Surrogate-model predictions

When a complex of Si substituting for Al and one C atom in place of a host O atom at nearest-neighbour separation in θ-Al2O3 is calculated with ML-HSE06, the charge-neutral pair binding energy is 3.98 eV.

When Pt on the Si sublattice adjacent to an interstitial Cr atom in diamond cubic Si is calculated with estimated HSE06, the E_B (neutral) is 1.62 eV.

When La at an Al site beside Hf at an Al site in wurtzite AlN is calculated with surrogate HSE06, the binding energy (positive if they attract) (between neutral defects) is 0.38 eV.

We ran ML-HSE06 on In at a site normally held by C immediately neighbouring the N-on-C substitution in 3C-SiC and found that its pair binding energy (In_C(+1) + N_C(+1) → In_C–N_C(+2)) is 0.06 eV.